Machine-learning estimates (not first-principles results).

With ML-r2SCAN+rVV10, we obtain for Ca4As3 in Pbam, orthorhombic a cohesive energy per atom with spin-orbit coupling (SOC) of 3.96 eV atom⁻¹. Calculations on Sn2Zn2K3Cs in Pm, monoclinic with ML-r²SCAN yield a cohesive energy per atom with spin-orbit coupling (SOC) of 1.82 eV atom⁻¹. Calculations on SrMg13Al2Sn4Pd in P-6 with ML-r²SCAN yield a cohesive energy per atom with spin-orbit coupling (SOC) of 2.49 eV atom⁻¹. Calculations on Cr2ScBa3O9 in P-3m1, trigonal with ML-r²SCAN yield a cohesive energy per atom with spin-orbit coupling (SOC) of 5.72 eV atom⁻¹. Calculations on Zn2Ru2Co2TiMn in P-4m2, tetragonal with ML-r²SCAN yield a cohesive energy per atom with spin-orbit coupling (SOC) of 4.23 eV atom⁻¹. With ML-r2SCAN+rVV10, we obtain for Mo32SeS63 in P3m1 a cohesive energy per atom with spin-orbit coupling (SOC) of 4.95 eV atom⁻¹. With ML-r²SCAN, we obtain for Ru2Ni3Sc2 in R3m, rhombohedral a cohesive energy per atom with spin-orbit coupling (SOC) of 5.18 eV atom⁻¹. With ML-r²SCAN, we obtain for Ni3Yb2B6 in Cmmm, orthorhombic a cohesive energy per atom with spin-orbit coupling (SOC) of 5.54 eV atom⁻¹.